{"formula": "tetragonal CuAg6Ga", "sg": "P4/mmm", "xc": "ML-r2SCAN", "total density of states (TDOS) at E_F [per eV per atom]": 0.273}